Surrogate-model predictions

At the ML-HSE06 level, Sc on Hf's site next to interstitial Cu in HfO2 [Pca21] shows a binding energy at E_F = the host's own trapped hole's level of 0.3 eV.